Properties predicted by machine learning for known or invented materials (not simulated directly):

| Compound | Symmetry | Case | Functional | Remark | Result |
|---|---|---|---|---|---|
| V6Cu2Ge5O28 | R-3m | - | ML-hybrid DFT (HSE06) | - | optical dielectric constant 4.7 |
| tetragonal Ca2Mg2As2O | I4/mmm | - | ML-hybrid DFT (HSE06) | - | optical dielectric constant 7.2 |
| tetragonal LuSc2Co6B4C | I-4m2 | - | ML-DFT (r2SCAN) | - | unscreened plasma frequency 2.3 eV |
| R-3 MgPSe3(0001) on P-3m1 SrMg2N2(0001) | - | - | ML-r2SCAN+rVV10 with HSE06 band edges | - | VBO (MgPSe3 − SrMg2N2) -2.0 eV |
| orthorhombic magnesium zinc cadmium sulfide (Mg2ZnCdS4) | Pnn2 | Zn_S | ML-hybrid DFT (HSE06) | further charges may be stable | (+1/0) defect level above the top of the valence band 2.4 eV |
| Sr3SbO4 | I4/mmm | - | ML-r2SCAN+rVV10 | - | shear elastic modulus 45 GPa |
| ThPd | Pm-3m | - | ML-DFT (r2SCAN) | - | shear elastic modulus 22 GPa |
| monoclinic barium indium gallium arsenide (Ba2InGa2As4) | C2/m | (001) slab | an ML model of the study of adsorption in HSE06 (starting from r2SCAN's structures) | - | hybrid-DFT (HSE06) adsorption energy for *H -0.1 eV |